A machine-learned model estimated all of the following values to approximate the stated functional; they are not calculations or measurements. Some random noise has been added.

Checked the ML-estimated r²SCAN segregation energy per atom (most stable interface position minus a position inside the semiconductor) for a substitutional As atom placed at the AgZn-on-silicon(111) interface (remark: an idealized interface) and got about -0.82 eV.
The ML-estimated r²SCAN prediction for the bulk-to-interface segregation energy of Mg substituting for Si at the interface of zirconium monogermanide on silicon(111) (remark: an idealized interface) is about -3.1 eV.
System: P occupying one Si site located at the silicon(110)/HfW₂ boundary (remark: an idealized interface); functional: ML-estimated r²SCAN; dopant segregation energy (best interface site relative to the semiconductor interior, negative if the interface is preferred): -1.41 eV.
When C on a host lattice site placed at the Hf₃Si₂-on-silicon(111) interface (remark: an idealized interface) is treated with ML-estimated r²SCAN, the best-site segregation energy is -1.00 eV.
For an interstitial Zn atom sitting between the IrGe (MnP type) film and the silicon(111) surface (remark: an idealized interface), the segregation energy at the ML-estimated r²SCAN level of theory is -2.3 eV.
Estimated energy of segregation (dopant at the optimal interface site minus dopant in the semiconductor) for Ru at an interstitial site in the interfacial region of copper/silicon(100) (remark: an idealized interface) (ML-estimated r²SCAN): about -2.00 eV.
For a single Pt interstitial at the interface of silicon(111) with an overlayer of tungsten digermanide (remark: an idealized interface), ML-estimated r²SCAN gives the dopant segregation energy (positive if the dopant prefers the semiconductor interior to every interface site) as -2.1 eV.
For a system consisting of substitutional N at the interface of germanium(110) with an overlayer of palladium hydride (remark: an idealized interface), the ML-estimated r²SCAN interface segregation energy (referenced to the dopant inside the semiconductor, negative if the best interface site attracts it) is -0.9 eV.
For the minimum segregation energy (interface minus semiconductor interior, at the most favourable site) for substitutional N at the buried interface of a-Ga₂O₃-covered germanium(100) (remark: an idealized interface; a learned potential made the glass), the ML-estimated r²SCAN value is -1.9 eV.
This section concerns interstitial Ti at the junction of ZrOs and silicon(100) (remark: an idealized interface), whose minimum segregation energy (interface minus semiconductor interior, at the most favourable site) in ML-estimated r²SCAN is -1.4 eV.
For C at an interstitial site at an interface site in the Ir₂Si/germanium(110) stack (remark: an idealized interface), the ML-estimated r²SCAN interfacial dopant segregation energy is -2.8 eV.
The ML-estimated r²SCAN functional places the interfacial segregation energy for one Mn atom in an interstitial position at the interface that silicon(100) forms with a-Ta₀.₇Ga₀.₃O₂.₂ (remark: an idealized interface; a learned potential made the glass) at about -0.72 eV.
Applied to an extra Pt atom between lattice sites sitting between the V₃Ge film and the silicon(100) surface (remark: an idealized interface), ML-estimated r²SCAN gives the dopant segregation energy (positive if the dopant prefers the semiconductor interior to every interface site) as about -2.4 eV.
The value we adopt for the ML-estimated r²SCAN interfacial segregation energy of In on a host lattice site at the junction of Lu₅Si₃ (relaxed from COD 7222809) and silicon(100) (remark: an idealized interface) is -1.4 eV.
In the case of the W interstitial at the boundary between silicon(110) and a film of lanthanum monogermanide (remark: an idealized interface), the interfacial segregation energy from ML-estimated r²SCAN is -2.6 eV.
The value we adopt for the ML-estimated r²SCAN segregation energy per dopant atom of Al on a host lattice site at the interface between beryllium (hcp) and silicon(110) (remark: an idealized interface) is about -1.5 eV.
